Estimates, from a fitted model

Each compound, then its ML-estimated total thermal conductivity [W/m·K]
MnAl1.977Cr0.023O4 = 8.4
FeGaLiSe3 = 2.06
Fe1.06Te0.92Se0.08 = 2.24
Cu2.79Ag0.21SbSe4 = 1.87
Mo2MnEu2Ca6O16 = 2.22
TaGd3O7 = 1.22
CeLiS2 = 1.96
WPdAs = 5.7
Ag3Tl6RbS5 = 0.314
PbRb4Cl6 = 0.473
Ag2As2F13Na = 0.79
Pb0.9Sn0.1S = 1.09
BiI0.2F0.8 = 10.7
Al0.2In0.8N = 22.6
NiHfSb = 11.0
Al2BaGeSe6 = 0.69
TmIrIn = 14.4
Zr0.85Ti0.15CoSb = 11.4
Pt2Zn2Zr = 18.9
RePRu = 15.1
MgW0.04Mo0.96O4 (P2/c) = 3.71
NdSrB3O7 = 2.57
InSi5AgSe12 = 0.86
Cd0.8Sr0.2F2 = 1.54
CrGeSe3 = 2.78
Fe4NdTe12 = 1.09
RbAsS2 = 1.19
KTaGeS5 = 1.13
Ag5RbTe3 = 0.193
Cu3VS1.75Se2.25 = 2.88
CuFe2Se4 = 2.85
RhCa3Si7 = 14.9